Estimates, from a fitted model

Columns: ML-estimated bulk modulus [GPa]; ML-estimated heat of formation [eV/atom]; ML-estimated thermal conductivity κ [W/(m K)]; ML-estimated highest Γ-point phonon frequency [cm^-1]; ML-estimated volume per atom [Å³]
Rb9TiAl2F19 (rubidium titanium aluminum fluoride) | 32.3 -3.38 1.0 626 18.1
Cr(Fe3S4)2 | 76 -0.62 2.7 399 16.5
intermetallic LaRhPb5 | 58 -0.40 14 156 27
Mg3Ge3H20O19 | 51 -1.54 2.0 3202 8.4
Zr2InSi (zirconium indium silicide) | 107 -0.74 24 373 20
V4O5 (vanadium oxide) | 185 -2.47 7.0 604 9.8
Ti3Al0.94Sb0.06 (titanium aluminum antimonide) (P63/mmc, hexagonal) | 108 -0.28 7.4 331 16.9
CaFe2As1.7P0.3 | 67 -0.63 3.0 323 16.7
K4MgH6 | 18.5 -0.32 3.2 1036 18.5
Co0.47Mg0.53O (cobalt magnesium oxide) | 164 -2.24 9 522 9.7
Ba2BiW2AsO12 | 80 -2.32 1.3 959 14.6
BaDy2Ge2P4 | 67 -1.05 1.7 348 23
NaSbAu | 37.7 -0.33 13 177 24
YSn | 69 -0.87 22 173 27
CuPt2Se3 (copper platinum selenide) | 88 -0.31 2.3 236 19.5
Hg0.95Zn0.05S (mercury zinc sulfide) | 46.3 -0.29 0.8 328 24
intermetallic Al10Pt2Er | 110 -0.56 20 390 17.1
Ba4GeSb3 | 31.0 -1.04 0.8 184 38
Cu2HgS4 (copper mercury sulfide) | 70 -0.24 1.5 389 19.1
MnSe5Hg4 | 48.9 -0.36 0.8 212 27
K2BaSc4F16 (potassium barium scandium fluoride) | 57 -4.06 2.0 571 14.0
RbRhSe2 (rubidium rhodium selenide) | 59 -0.80 2.2 231 24
Fe(AsS2)2 | 31.1 -0.31 2.1 409 21
Cs6RbCr3SbO14 | 28.8 -2.07 1.0 940 21